Surrogate-model predictions

| Compound | Method | Work of separation [J m-2] |
|---|---|---|
| Pna2_1 BeSiN2(010)/I4_1/a SrMoO4(101) | ML-estimated r2SCAN+rVV10 | 1.25 |
| Fd-3m Ge(110)/Fm-3m RbF(100) | ML-estimated r2SCAN+rVV10 | 0.25 |